Neural-network predictions for materials that may not exist:

With ML-r2SCAN, we obtain for cubic SrFe2In (Fm-3m) a mean linear CTE at room temperature of 20 ×10⁻⁶ K⁻¹.

Calculations on SrZr0.5Sn0.5O3/BiAl0.5Sc0.5O3 on KNb0.75Sb0.25O3(001) with an ML model of a dielectric-dependent hybrid + spin-orbit coupling (remark: this method failed a lab check) yield a valence band offset ΔEv (positive if lower in BiAl0.5Sc0.5O3) of -1.3 eV.